Surrogate-model predictions for materials that may not exist (not simulated directly)

| compound | functional | remark | formation energy [eV/atom] |
|---|---|---|---|
| amorphous Sr66Ir34 oxide | ML-r2SCAN+rVV10 | a learned potential made the glass | -2.4 |
| amorphous Zn56Al17Sn16W11 oxide | ML-r2SCAN+rVV10 | a learned potential made the glass | -2.0 |
| amorphous In38Nb34As23Bi5 oxide | ML-r2SCAN+rVV10 | a learned potential made the glass | -2.2 |
| a-Fe₀.₄₇Y₀.₂₂Ga₀.₁₁B₀.₂ | ML-r²SCAN | a learned potential made the glass | 0.0 |
| amorphous Ni31Hf31Y27Al11 oxide | ML-r2SCAN+rVV10 | a learned potential made the glass | -3.3 |
| amorphous La73Y14Mg5P8 | ML-r²SCAN | a learned potential made the glass | -0.2 |
| non-crystalline HfBOxNy (Hf:B = 56:44, O:N = 84:16) | ML-r2SCAN+rVV10 | a learned potential made the glass | -2.9 |
| amorphous Te57Al43 oxynitride with 19% N | ML-r2SCAN+rVV10 | a learned potential made the glass | -1.7 |
| amorphous Hf57Al29Mg14 oxide | ML-r2SCAN+rVV10 | a learned potential made the glass | -3.5 |
| non-crystalline Mg₀.₄₃Na₀.₄Bi₀.₁₇O₀.₈₈₅ | ML-r2SCAN+rVV10 | a learned potential made the glass | -2.1 |
| non-crystalline Zn₀.₄₂Zr₀.₂₆In₀.₁₈W₀.₁₄O₁.₆₃ | ML-r2SCAN+rVV10 | a learned potential made the glass | -2.4 |
| non-crystalline Bi₀.₄₆La₀.₃Ta₀.₂₄O₁.₇₄ | ML-r2SCAN+rVV10 | a learned potential made the glass | -2.6 |
| amorphous Y61B24Al15 oxide | ML-r2SCAN+rVV10 | a learned potential made the glass | -3.5 |
| amorphous Al61Fe32Mg7 oxide | ML-r2SCAN+rVV10 | a learned potential made the glass | -2.9 |
| non-crystalline P₀.₆₇N₀.₂₁H₀.₁₂ (2.337 g/cm3) | ML-r2SCAN+rVV10 | a learned potential made the glass | -0.1 |
| non-crystalline Sb₀.₀₅Te₀.₆₃S₀.₃₂ | ML-r2SCAN+rVV10 | a learned potential made the glass | 0.1 |
| non-crystalline Ta₀.₂₄P₀.₃Te₀.₄₆ | ML-r2SCAN+rVV10 | a learned potential made the glass | -0.2 |
| non-crystalline Ti₀.₄₅Al₀.₂₉Hf₀.₂₆O₁.₈₅₅ | ML-r2SCAN+rVV10 | a learned potential made the glass | -3.4 |
| non-crystalline Hf₀.₆₆Pb₀.₂₄Zr₀.₁O₁.₇₆ | ML-r2SCAN+rVV10 | a learned potential made the glass | -3.3 |
| non-crystalline Si₀.₀₆Se₀.₀₉S₀.₈₅ | ML-r2SCAN+rVV10 | a learned potential made the glass | 0.0 |
| amorphous Al53Cr47 oxynitride with 64% N | ML-r2SCAN+rVV10 | a learned potential made the glass | -1.6 |
| non-crystalline Ti₀.₄₃Se₀.₅₇ | ML-r2SCAN+rVV10 | a learned potential made the glass | -1.1 |
| non-crystalline Ba₀.₀₅Si₀.₅Se₀.₄₅ (2.603 g/cm3) | ML-r2SCAN+rVV10 | a learned potential made the glass | -0.2 |
| non-crystalline Si₀.₇₂Ti₀.₁₇Al₀.₁₁O₁.₉₄₅ | ML-r2SCAN+rVV10 | a learned potential made the glass | -3.0 |
| non-crystalline AlBSiOxNy (Al:B:Si = 83:13:4, O:N = 73:27) | ML-r2SCAN+rVV10 | a learned potential made the glass | -2.6 |
| non-crystalline Ga₀.₂P₀.₂₂Se₀.₄₈S₀.₁ | ML-r2SCAN+rVV10 | a learned potential made the glass | -0.3 |
| non-crystalline Ni₀.₄₇Si₀.₀₆B₀.₃₃P₀.₁₄ | ML-r²SCAN | a learned potential made the glass | -0.1 |
| non-crystalline Zn₀.₅Ga₀.₃₄Si₀.₁₆O₁.₃₃ | ML-r2SCAN+rVV10 | a learned potential made the glass | -2.0 |
| non-crystalline Ga₀.₄₃Zn₀.₃₆Mg₀.₂₁O₁.₂₁₅ | ML-r2SCAN+rVV10 | a learned potential made the glass | -2.0 |
| non-crystalline Al₀.₆₁Si₀.₂₆Hf₀.₁₃O₁.₆₉₅ | ML-r2SCAN+rVV10 | a learned potential made the glass | -3.2 |
| non-crystalline Zn₀.₉₁Hf₀.₀₉O₁.₀₉ | ML-r2SCAN+rVV10 | a learned potential made the glass | -1.8 |
| non-crystalline La₀.₅₆Zr₀.₄₄O₁.₇₂ | ML-r2SCAN+rVV10 | a learned potential made the glass | -3.7 |